We used a machine-learned model to estimate what the named method would give for every value below; these are not calculations or measurements. Some random noise has been added.

In this work, the interface segregation energy for the Co interstitial at an interface site in the La3In/Si(001) stack (remark: an idealized interface) at the estimated r2SCAN level is about -1.97 eV.
Next is Be occupying one Ge site where amorphous SiO2 meets Ge(001) (remark: an idealized interface; a learned potential made the glass), where estimated r2SCAN puts the segregation energy per atom (most stable interface position minus a position inside the semiconductor) at -2.63 eV.
Within estimated r2SCAN, the dopant segregation energy for one vanadium atom in an interstitial position at the plane of contact between Mo (bcc) and Si(111) (remark: an idealized interface) comes to -2.5 eV.
The minimum segregation energy (interface minus semiconductor interior, at the most favourable site) that estimated r2SCAN assigns to Pd (fcc) on Si(001) with an extra Co atom between lattice sites at the interface (remark: an idealized interface) is -1.29 eV.
Checked the estimated r2SCAN segregation energy (negative when the best interface site is more stable than a site inside the semiconductor) for the N interstitial at the RhSb/Si(001) interface (remark: an idealized interface) and got about -2.05 eV.
The entry for an extra Li atom between lattice sites at the boundary between SiGe(001) and a film of ErPt3 (relaxed from COD 1524324) (remark: an idealized interface) records the estimated r2SCAN segregation energy (minimum dopant energy over interface sites minus its energy within the semiconductor) as -1.3 eV.
Entry for interstitial F at the plane of contact between Mo2C and SiGe(001) (remark: an idealized interface): estimated r2SCAN segregation energy per atom (most stable interface position minus a position inside the semiconductor) = -1.5 eV.
Checked the estimated r2SCAN interface segregation energy for As on the Si sublattice at an interface site in the TiAl/Si(110) stack (remark: an idealized interface) and got about -1.0 eV.
With the estimated r2SCAN functional, the segregation energy (best interface site versus semiconductor bulk, negative values favour pile-up) for LaSi (FeB type) on Ge(001) with an interstitial Al atom at the interface (remark: an idealized interface) works out to -3.4 eV.
The estimated r2SCAN prediction for the energy of segregation (dopant at the optimal interface site minus dopant in the semiconductor) of the Ta_i defect at the boundary between Ge(001) and a film of Y (remark: an idealized interface) is -2.8 eV.
Within the estimated r2SCAN approximation, the interface segregation energy for substitutional B placed at the Mo2B-on-Ge(111) interface (remark: an idealized interface) takes the value -0.72 eV.
For a system consisting of O at an interstitial site at the Nb/Si(110) interface (remark: an idealized interface), the estimated r2SCAN segregation energy (best interface site versus semiconductor bulk, negative values favour pile-up) is about -0.10 eV.
Property: segregation energy per atom (most stable interface position minus a position inside the semiconductor); system: the Ni2B/Si(111) interface with a single Ga atom replacing Si (remark: an idealized interface); estimated r2SCAN value: -0.8 eV.
Estimated r2SCAN dopant segregation energy (positive if the dopant prefers the semiconductor interior to every interface site) for the Ti_i defect at the boundary between Si(111) and a film of Hf5Ge3 (remark: an idealized interface): -2.4 eV.
The estimated r2SCAN result for the solute segregation energy (energy with the dopant at its preferred interface site less that with it in the semiconductor) of Bi on the Si sublattice in the interfacial region of V/SiGe(001) (remark: an idealized interface) is about -1.29 eV.
Property: segregation energy (best interface site versus semiconductor bulk, negative values favour pile-up); system: Ru at an interstitial site at the boundary between Si(111) and a film of YS (relaxed from COD 1539528) (remark: an idealized interface); estimated r2SCAN value: -1.2 eV.
The estimated r2SCAN functional places the best-site segregation energy for the Si_Ge substitutional defect at the interface that Ge(001) forms with Ag3Sn (remark: an idealized interface) at 0.1 eV.
When one Pd atom in an interstitial position at the Si(111) face beneath a layer of Pt2Ga3 (remark: an idealized interface) is treated with estimated r2SCAN, the segregation energy per atom (most stable interface position minus a position inside the semiconductor) is -1.3 eV.
